Machine-learning estimates, not calculations

Within surrogate r²SCAN+rVV10, Cmc21 ZrGeTe4(010) on R3m BaTiO3(11-20) is found to have a work of separation of 0.4 J/m^2.

a film of TiRe(110) on K$_3$Sb(10-10) was studied in surrogate r²SCAN+rVV10 (remark: this method failed a lab check: work of separation), where its work of separation equals 1.07 J/m^2.

Within surrogate r²SCAN+rVV10, a film of Ti$_5$Se$_4$(110) on V(110) is found to have a work of separation of 2.59 J/m^2.

Within surrogate r²SCAN+rVV10, a film of TaN(10-10) [P-62m] on Al(111) is found to have a work of separation of 3.31 J/m^2.

Within surrogate r²SCAN+rVV10, Pm-3n V3Sb(111) on P63/mmc Pt2Si3(0001) is found to have a work of separation of 4.11 J/m^2.

a film of ZrC(100) on AgI(110) was studied in surrogate r²SCAN+rVV10 (remark: this method failed a lab check: work of separation), where its work of separation equals 0.84 J/m^2.

Within surrogate r²SCAN+rVV10, a film of PdHg(101) on ScPO$_4$(110) (remark: this method failed a lab check: work of separation) is found to have a work of separation of 0.43 J/m^2.

a film of PtSi(101) on GaGeTe(0001) was studied in surrogate r²SCAN+rVV10 (remark: this method failed a lab check: work of separation), where its work of separation equals 0.62 J/m^2.

Within surrogate r²SCAN+rVV10, a film of Na(100) on Tl(0001) is found to have a work of separation of 0.73 J/m^2.

Within surrogate r²SCAN+rVV10, a film of ScNi$_2$(100) on Pt$_2$Ge(10-11) is found to have a work of separation of 4.32 J/m^2.

Within surrogate r²SCAN+rVV10, a film of InTe(110) on NbAs(001) is found to have a work of separation of 2.48 J/m^2.

Within surrogate r²SCAN+rVV10, a film of Ti$_2$InN(10-10) on TiW(110) [bcc (110)] is found to have a work of separation of 2.16 J/m^2.

a film of Pd(111) on Ca$_2$Si(001) was studied in surrogate r²SCAN+rVV10 (remark: this method failed a lab check: work of separation), where its work of separation equals 3.07 J/m^2.

Within surrogate r²SCAN+rVV10, a film of Co$_2$MnGa(100) on VNi$_3$(001) is found to have a work of separation of 5.29 J/m^2.

Within surrogate r²SCAN+rVV10, a film of ThP(100) on NaF(100) (remark: this method failed a lab check: work of separation) is found to have a work of separation of 0.44 J/m^2.

a film of CdO(100) on Y$_6$WO$_{12}$(01-12) was studied in surrogate r²SCAN+rVV10, where its work of separation equals 1.09 J/m^2.

Within surrogate r²SCAN+rVV10, a film of HfGe$_2$(010) on NaCl(100) (remark: this method failed a lab check: work of separation) is found to have a work of separation of 0.25 J/m^2.

a film of SrMg(100) on Ru$_5$Si$_3$(010) was studied in surrogate r²SCAN+rVV10, where its work of separation equals 3.02 J/m^2.

Within surrogate r²SCAN+rVV10, a film of NdGaO$_3$(110) on CuGaS$_2$(103) is found to have a work of separation of 1.07 J/m^2.

Within surrogate r²SCAN+rVV10, Fd-3m SrPd2(100) on Pm-3m HfRu(100) is found to have a work of separation of 3.59 J/m^2.

a film of Nb$_3$Au(100) on Ba$_3$SnO(110) was studied in surrogate r²SCAN+rVV10, where its work of separation equals 1.53 J/m^2.

Within surrogate r²SCAN+rVV10, a film of hexagonal NbN(10-12) on NdMg$_2$(100) is found to have a work of separation of 3.45 J/m^2.

I4/mcm Mo5Si3(110) on P-4m2 InGaAs2(100) [zincblende (110)] was studied in surrogate r²SCAN+rVV10 (remark: this method failed a lab check: work of separation), where its work of separation equals 2.4 J/m^2.

Within surrogate r²SCAN+rVV10, a film of ThN(110) on WB(001) is found to have a work of separation of 2.6 J/m^2.

Within surrogate r²SCAN+rVV10, La(111) on InTaO4(010) (wolframite structure) (remark: this method failed a lab check: a work of adhesion's change between two substrates) is found to have a work of separation of 2.77 J/m^2.

Within surrogate r²SCAN+rVV10, R-3m PdCoO2(0001) on Fm-3m LiCl(100) (remark: this method failed a lab check: work of separation) is found to have a work of separation of 1.21 J/m^2.

P-421c Pd4Se(001) on P21/m HfS3(001) was studied in surrogate r²SCAN+rVV10 (remark: this method failed a lab check: work of separation), where its work of separation equals 1.17 J/m^2.

a film of Al(110) on Sn(100) was studied in surrogate r²SCAN+rVV10, where its work of separation equals 1.24 J/m^2.

Within surrogate r²SCAN+rVV10, Be(0001) on RhSi(110) (FeSi structure) (remark: this method has passed no lab check, and failed one on pairs that react) is found to have a work of separation of 2.58 J/m^2.

Fm-3m Rh(100) on Ibam Na3AgO2(001) was studied in surrogate r²SCAN+rVV10 (remark: this method failed a lab check: work of separation), where its work of separation equals 1.13 J/m^2.

R-3 Y6WO12(10-11) on P3121 Se(10-10) was studied in surrogate r²SCAN+rVV10, where its work of separation equals 0.77 J/m^2.

a film of ZnAl$_2$O$_4$(100) on SrTiO$_3$(110) was studied in surrogate r²SCAN+rVV10, where its work of separation equals 2.76 J/m^2.